Machine-learning estimates, not calculations

Formula; Theory; Remark; W_sep [J/m2]
Fm-3m Cu(100) on R-3c IrF3(10-14); surrogate r2SCAN+rVV10; this method failed a lab check: work of separation; 2.59
Fd-3m LuIr2(111) on C2/m Ta2Te3(20-1); surrogate r2SCAN+rVV10; -; 1.56
F-43m GaAs(100) on Fm-3m LiH(100); surrogate r2SCAN+rVV10; -; 0.57
V₃B₄(112) deposited on Li(100); surrogate r2SCAN+rVV10; -; 2.09
Nb₂Se(001) deposited on In(110); surrogate r2SCAN+rVV10; -; 0.85
MgSiN₂(100) deposited on Te₃SeO₈(001); surrogate r2SCAN+rVV10; -; 1.14
InTe(100) deposited on Ni₃Sn₄(001); surrogate r2SCAN+rVV10; -; 1
I-42m Ag2ZnSnS4(001) on Pnma MoO3(100); surrogate r2SCAN+rVV10; -; 0.41
K(110) deposited on VP(101̄0); surrogate r2SCAN+rVV10; -; 0.98
Li(110) deposited on ferroelectric orthorhombic ZrO₂(100); surrogate r2SCAN+rVV10; this method failed a lab check: work of separation; 1.48
TaNi₂(112) deposited on TiW(100) [bcc (100)]; surrogate r2SCAN+rVV10; -; 5.4
Ir₂Si(001) deposited on InGaN₂(100) [wurtzite (11-20)]; surrogate r2SCAN+rVV10; this method failed a lab check: work of separation; 2.49
La(001)/PdCoO₂(011̄2); surrogate r2SCAN+rVV10; this method has passed no lab check, and failed one on pairs that react; 3.14
F-43m ZnTe(110) on Pnma SrCaGe(100); surrogate r2SCAN+rVV10; -; 0.84
Cmc21 Ca3Ti2O7(100) on I41/a CaWO4(001); surrogate r2SCAN+rVV10; -; 1.08
Mo₃Te₄(011̄2) deposited on MnSb(101̄0); surrogate r2SCAN+rVV10; -; 0.91
MnGa(001) deposited on VIr₃(110); surrogate r2SCAN+rVV10; -; 5.36
Pm-3m MgPd(110) on Fm-3m VN(100); surrogate r2SCAN+rVV10; -; 1.61
I-4 Zr3Te(100) on Fd-3m LaPt2(100); surrogate r2SCAN+rVV10; -; 3.07
Pt₂Si(112) deposited on CdSnP₂(110); surrogate r2SCAN+rVV10; this method failed a lab check: work of separation; 1.87
Co(0001) on TaC(001) (rock salt structure); surrogate r2SCAN+rVV10; this method has passed no lab check, and failed one on pairs that react; 3.17
Zr(0001)/LaGaO₃(010); surrogate r2SCAN+rVV10; this method failed a lab check: a work of adhesion's change between two substrates; 3.82
V₂C(110) deposited on TaN(101̄0) [P6̄2m]; surrogate r2SCAN+rVV10; -; 4.83
I41/amd YSi2(001) on Fm-3m LaS(100); surrogate r2SCAN+rVV10; -; 1.7